Estimates from a network trained on simulations for known or invented materials (not simulated directly):

| Formula | Space group | System | Theory | Remark | Result |
|---|---|---|---|---|---|
| barium-silicon glass (14 at.% Ba and 86 at.% Si) | - | - | ML-r2SCAN+rVV10 | a learned potential made the glass | formation energy per atom 0.0 eV per atom |
| triclinic NbRbSe2 | P-1 | - | ML-r2SCAN+rVV10 | - | shear modulus G 28 GPa |
| Ba4SnSe2S3O2 | P1 | - | ML-r2SCAN+rVV10 | - | predicted band gap 1.8 eV |
| orthorhombic BaIr2Ni | Cmcm | - | ML-r2SCAN | - | Drude plasma energy ħΩ_p 2.7 eV |
| LaSi/InAlP2(001) Schottky junction | - | - | ML-r2SCAN | - | interface energy E_int -0.8 J m-2 |
| (Ge0.45Zr0.33Sn0.22)O2 glass | - | - | ML-r2SCAN+rVV10 | a learned potential made the glass | density 5.1 g/cm³ |
| monoclinic MnO6Pr2Zr | P21/c | - | ML-HSE06, on the structure from r2SCAN+U | - | high-frequency relative permittivity 4.3 |
| triclinic MnNiO16Ta2V4 | P-1 | - | ML-HSE06 | - | predicted band gap 2.2 eV |
| Ca(111) deposited on bixbyite-structured Y2O3(110) | - | - | ML-r2SCAN+rVV10 with HSE06 band edges | - | Schottky barrier to the conduction band 1.1 eV |
| tetragonal BaPtSb | I41md | neutral V_Ba, Ba-rich | ML-r2SCAN | - | formation energy E_f 4.4 eV |
| monoclinic GeO5Y2 | P21/c | Cu_i | an ML model of the study of a defect (r2SCAN, against HSE06's band edges) | further charges may be stable | defect formation energy E_f (E_F at midgap, most favorable chemical potentials) 2.0 eV |
| Ca2CoSbO6 | C2/m | Ca migration by the vacancy mechanism, charge: 2, path: the easiest | ML-HSE06 on a learned potential's paths | - | migration barrier E_m 2.1 eV |
| Si34.1Mg3.4O44.4N18.1 glass | - | - | ML-r2SCAN | a learned potential made the glass | DC dielectric constant 5.7 |
| monoclinic C13H8ClCuN5O | P21/m | V_C | ML-r2SCAN with HSE06 band edges | further charges may be stable | ε(0/-) − E_v 2.3 eV |
| SmSI(0001) (R-3m) deposited on GeTe(11-20) (R3m) | - | - | ML-r2SCAN+rVV10 with HSE06 band edges | 4f levels left out | valence band step from GeTe to SmSI -2.0 eV |
| trigonal AsGaO4 | P3121 | H_i | ML-HSE06 | further charges may be stable | ε(0/-) − E_v 4.3 eV |
| Cs4LaCe3S8 | Pm | (101) surface | ML-r2SCAN+rVV10 | - | surface energy 0.5 J m-2 |
| germanium-tellurium-selenium glass (45 at.% Ge, 22 at.% Te and 33 at.% Se) | - | - | ML-r2SCAN with HSE06's shift | a learned potential made the glass; this method failed a lab check | predicted Tauc band gap 0.7 eV |
| amorphous Co42Fe41B11Zr6 | - | - | ML-r2SCAN | a learned potential made the glass | density 7.9 g/cm³ |
| rhombohedral Er2Hf3Sb(10-17) slab | R-3m | - | ML-r2SCAN | - | E_vac − E_F 3.4 eV |
| LaScO3/SrHf0.75Sn0.25O3, (001) orientation, at the in-plane lattice constant of KNb0.5Sb0.5O3 | - | - | an ML model of a dielectric-dependent hybrid + spin-orbit coupling | this method failed a lab check | conduction band step from LaScO3 to SrHf0.75Sn0.25O3 -0.1 eV |
| tetragonal CuO3Zr | P4/mbm | - | ML-r2SCAN | - | high-frequency relative permittivity 6.3 |
| R-3c ScBO3(10-11) on Pnma YAlO3(110) | - | - | ML-r2SCAN+rVV10 with HSE06 band edges | - | valence band step from YAlO3 to ScBO3 -0.1 eV |
| cubic Cr | Im-3m | dilute Sb solute | ML-r2SCAN | - | ΔH_sol (elemental solute reference) 1.2 eV |